Rough figures, taken from calculations and perturbed at random

According to approximate HSE06 hybrid DFT, interstitial H next to interstitial O in monoclinic ZrO2 (P21/c) has a charge-state transition level (-1/-3) under the CBM of 0.68 eV.

At the approximate HSE06 hybrid DFT level, the Be_Ga–Sn_Ga complex in beta-Ga2O3 shows a charge-state transition level (+1/0) under the CBM of 3.02 eV.

According to approximate HSE06 hybrid DFT, Si on As's site next to a vacancy of Ga in zinc-blende GaAs (F-43m) (remark: Si_As–v_Ga can rearrange into a lower defect) has a charge-state transition level (-2/-3) under the CBM of 0.26 eV.